Surrogate-model predictions

Calculations on vacancy-mediated Br diffusion on the O sublattice in wurtzite BeO (triply positive) with ML-r²SCAN yield a migration barrier of 3.1 eV.
Calculations on the Ti_{Si}-Ti_{Si} complex in beta-Si3N4 with ML-predicted HSE06 yield a binding energy (positive if they attract) (Ti_Si(-1) + Ti_Si(0) → Ti_Si–Ti_Si(-1)) of 0.35 eV.
With surrogate HSE06, we obtain for the v_{B}-Sc_{B} complex in h-BN (P6_3/mmc) a binding energy (positive if they attract) (Sc_B(0) + v_B(-3) → Sc_B–v_B(-3)) of 2.28 eV.
With ML-predicted HSE06, we obtain for the Si_{W}-Mo_{W} complex in 2H-WS2 a binding energy (positive if they attract) (Mo_W(0) + Si_W(-2) → Mo_W–Si_W(-2)) of -0.18 eV.
Calculations on the Sn_{Hf}-As_{O} complex in monoclinic HfO2 (P2_1/c) with surrogate HSE06 (remark: shallow levels aren't counted) yield a transition level above valence band (+1/-1) of 2.33 eV.
With ML-predicted HSE06, we obtain for the Sn_{Ga}-Ba_{Ga} complex in GaAs a binding energy (positive if they attract) (Fermi level at the valence band's top) of -0.1 eV.
With ML-HSE06, we obtain for C on S's site next to interstitial N in 2H-MoS2 (P63/mmc) a binding energy (positive if they attract) (Fermi level at the valence band's top) of 1.91 eV.
Calculations on the Ga_{Si}-Ag_{Si} complex in Si with estimated HSE06 yield a binding energy (positive if they attract) (Ag_Si(+1) + Ga_Si(-1) + h⁺ → Ag_Si–Ga_Si(+1)) of 1.28 eV.
Calculations on vanadium migration by the vacancy mechanism in SiC (F-43m) (3C, on Si's site, paired with a vacancy of Si, charge 0) with ML-predicted r²SCAN yield a migration barrier of 4.86 eV.
With ML-estimated HSE06, we obtain for Na on Al's site next to interstitial O in α-Al2O3 (R-3c) (remark: shallow levels aren't counted) a transition level above valence band (+1/0) of 0.81 eV.
Calculations on the Ga_{Si}-Be_{Si} complex in alpha-quartz SiO2 with surrogate HSE06 (remark: shallow levels aren't counted) yield a transition level above valence band (-2/-3) of 4.79 eV.
With ML-predicted HSE06, we obtain for Y on Al's site next to interstitial C in wurtzite AlN (P63mc) a binding energy (positive if they attract) (Y_Al(0) + C_i(+2) → Y_Al–C_i(+2)) of 0.53 eV.